All values below are estimates from a machine-learned model of what the named method would give, not calculations or measurements. Some random noise has been added.

For reference, the estimated HSE06 neutral binding energy (referenced to the two isolated neutral defects, positive if pairing is favoured) for one vanadium atom in an interstitial position and the N_i defect on neighbouring sites in fluorite CaF2 is 7.1 eV.
Q: What is the estimated HSE06 pair binding energy (neutral charge states, negative if unbound) for the Bi_Se substitutional defect and the Sn-on-W substitution in adjacent positions in the monolayer WSe2 lattice? A: about 1.0 eV.
Estimated HSE06 | a cluster of one Mg and two Sn substituted next to a vacancy in silicon (remark: all defects neutral) | total vacancy-dopant binding energy | about 3.8 eV
With estimated r2SCAN, the segregation energy (best interface site versus semiconductor bulk, negative values favour pile-up) for substitutional Mg on the Si site at the Si(001) face beneath a layer of amorphous Lu0.8Ti0.2O1.6 (remark: an idealized interface; a learned potential made the glass) is about -2.0 eV.
Using estimated r2SCAN+rVV10, we find that the relaxed work of separation for Hf-ended orthorhombic perovskite-type SrHfO3(010) covered first with an amount of S equivalent to 0.25 ML and then with Ni(111) (remark: this method failed a lab check: a work of adhesion's change between two substrates) is 0.6 J/m².
Estimated r2SCAN puts the minimum segregation energy (interface minus semiconductor interior, at the most favourable site) for a substitutional In atom in the interfacial region of Pb/Si(110) (remark: an idealized interface) at -1.65 eV.
This section concerns one Br atom in place of a host Si atom and C at an interstitial site side by side in SiGe (F-43m) (remark: all defects neutral), whose pair binding energy in estimated HSE06 is 1.8 eV.
Evaluating the segregation energy for an extra Cr atom between lattice sites at the plane of contact between Ba and Si(001) (remark: an idealized interface) with estimated r2SCAN gives about -1.58 eV.
The value we adopt for the estimated HSE06 binding energy (separated minus paired, all defects neutral) of Ca at a site normally held by Sn with one Cu atom in place of a host Sn atom as its nearest neighbour in rutile SnO2 is 0.72 eV.
The predicted bulk-to-interface segregation energy for an interstitial Ta atom at the junction of VGe2 and Si(111) (remark: an idealized interface), using estimated r2SCAN, is -2.7 eV.
In estimated HSE06, the binding energy (drop in energy from two distant neutral defects to one neutral pair) associated with the Ti interstitial next to interstitial Mn in germanium is about 2.1 eV.
The predicted best-site segregation energy (interface minus semiconductor interior) for interstitial vanadium at the junction of LaSi2 and SiGe(001) (remark: an idealized interface), using estimated r2SCAN, is about -1.63 eV.
